Machine-learning estimates

ML-r2SCAN run on orthorhombic Mo₂V₂C₃ (Pbam, orthorhombic) finished: bulk resistivity at room temperature = 51 uOhm cm